Machine-learning estimates, not calculations

ML-r2SCAN+rVV10 run on Li(100) on top of LaZn5(11-21) finished: work of separation (WoS) = 1.65 J/m²
ML-r2SCAN+rVV10 run on β-Co(110) on top of Bi(01-12) finished: work of separation (WoS) = 2.49 J/m²
ML-r2SCAN+rVV10 run on LaMg(100) on top of La2BiO2(103) finished: work of separation (WoS) = 1.46 J/m²
ML-r2SCAN+rVV10 run on Pm-3m SrTl(111) on P2/c ScTaO4(110) (remark: this method failed a lab check: work of separation) finished: work of separation (WoS) = 1.33 J/m²
ML-r2SCAN+rVV10 run on interface between Sr(111) and N-terminated tungsten carbide-type TaN(0001) (remark: this method has passed no lab check, and failed one on pairs that react) finished: interfacial cleavage energy = 3.58 J/m²
ML-r2SCAN+rVV10 run on MgCu2(110) on top of Mo3B2(110) finished: work of separation (WoS) = 3.87 J/m²
ML-r2SCAN+rVV10 run on RuAl(110) on top of AcH2(111) finished: work of separation (WoS) = 2.43 J/m²
ML-r2SCAN+rVV10 run on Fe(111) on top of NaHoS2(0001) (remark: this method failed a lab check: work of separation) finished: work of separation (WoS) = 1.17 J/m²
ML-r2SCAN+rVV10 run on Zr3Al3C5(0001) on top of Cs2TeBr6(111) (remark: this method failed a lab check: work of separation) finished: work of separation (WoS) = 1.36 J/m²
ML-r2SCAN+rVV10 run on interface between Be(0001) and V-terminated V2AlC(0001) (remark: this method has passed no lab check, and failed one on pairs that react) finished: interfacial cleavage energy = 4.66 J/m²
ML-r2SCAN+rVV10 run on hexagonal C(0001) on top of NbSb2(20-1) finished: work of separation (WoS) = 0.38 J/m²
ML-r2SCAN+rVV10 run on R-3m Y2C(0001) on R-3m Sb(01-15) finished: work of separation (WoS) = 2.17 J/m²